Estimates, from a fitted model

For each compound: ML-estimated Debye temperature [kelvin]; ML-estimated average volume per atom [Å³]
NbCuN 434, 11.57
Ti0.98Ge0.02As1.4S0.5 435, 16.78
Mo4.5Os0.5As4 383, 16.25
CePbI2 (Fm-3m, no. 225) 125, 37.2
Ta0.06Cu1.16Te2 183, 25.6
Mg0.85Cd0.15Br2 184, 27.4
TaPt 302, 16.00
GaAs0.73P0.27 364, 21.9